ML-r²SCAN+U gives CuNi4O5 [Pnnm, #58] (remark: without LO-TO splitting) a highest zone-center phonon of 551 cm⁻¹.